| Crystal | Space group | Functional | Remark | Result |
|---|---|---|---|---|
| Rb₂SeBr₆ | No. 225 | ML-r2SCAN+rVV10 | - | bulk modulus B 18 GPa |
| InAs (110) on a Dy₂O₂Te (103) substrate, coincidence cell 2 | - | ML-r2SCAN+rVV10 with HSE06 band edges | 4f levels left out | VBO (film relative to the substrate) 0.2 eV |
| NdOCl (001) on a PbTe (111) substrate | - | ML-r2SCAN+rVV10 with HSE06 band edges | 4f levels left out | VBO (film relative to the substrate) -3.7 eV |
| Cu₂C | No. 129 | ML-PBEsol+SOC | - | intrinsic resistivity at 300 K 9 μΩ-cm |
| junction between InGaAs (75% In) and AlAsSb (6.25% Sb) on In₀.₃₇₅Ga₀.₆₂₅As(001) | - | ML-HSE06+SOC | this method failed a lab check | CBO (second layer relative to the first layer) 0.7 eV |
| Sb (0001)/orthorhombic perovskite-type YAlO₃ (100) stack | - | ML-r2SCAN+rVV10 with HSE06 band edges | - | Schottky barrier Φn 3.8 eV |
| KLa(NH₂)₄ | No. 15 | ML-DFT-r2SCAN | - | electron band mass 0.5 m_e |
| junction between ZnMgSe (18.75% Zn) and InGaP (31.25% In) on InP(001) | - | ML-HSE06+SOC | this method failed a lab check | CBO (second layer relative to the first layer) -0.4 eV |